Surrogate-model predictions

According to ML-predicted HSE06, a complex of substitutional gallium on the silicon sublattice and manganese in place of one silicon atom in 4H-SiC (P63mc) (remark: shallow levels aren't counted) has a transition level below conduction band (-1/-2) of 1.06 eV.
At the ML-predicted HSE06 level, a complex of a Si_O substitution and Sn in place of one Al atom in corundum (Al2O3) (remark: shallow levels aren't counted) shows a E_C − ε(+3/+1) of 5.49 eV.